Surrogate-model predictions

ML-predicted HSE06 predicts that Fe on In's site next to Ti on In's site in bixbyite In2O3 (Ia-3) (remark: shallow levels aren't counted) has a (2+/+) level relative to the valence band maximum of 0.28 eV. estimated HSE06 predicts that F on O's site next to interstitial C in HfZrO4 (Pc) (an ordered alloy) (remark: shallow levels aren't counted) has a (+/-) level relative to the valence band maximum of 3.44 eV. ML-estimated HSE06 predicts that the (Nb_{Sn} + C_{i}) complex in rutile SnO2 (P42/mnm) (remark: shallow levels aren't counted) has a (3+/+) level relative to the valence band maximum of 2.07 eV. ML-HSE06 predicts that As on O's site next to As on Sc's site in cubic Sc2O3 (Ia-3) (remark: shallow levels aren't counted) has a (5+/3+) level relative to the valence band maximum of 1.52 eV. ML-predicted HSE06 gives the (Mo_{Hf} + V_{O}) complex in m-HfO2 (remark: shallow levels aren't counted) a (2+/+) level relative to the valence band maximum of 3.34 eV. ML-HSE06 predicts that the (B_{Al} + Fe_{Al}) complex in wurtzite AlN (P63mc) (remark: shallow levels aren't counted) has a (0/-) level relative to the valence band maximum of 3.3 eV. estimated HSE06 gives Al on Mg's site next to interstitial Mg in MgO (Fm-3m) (remark: shallow levels aren't counted) a (2+/+) level relative to the valence band maximum of 5.2 eV. estimated HSE06 gives Cl on O's site next to interstitial Cr in alpha-Al2O3 (R-3c) (remark: shallow levels aren't counted) a (-/2-) level relative to the valence band maximum of 8.04 eV.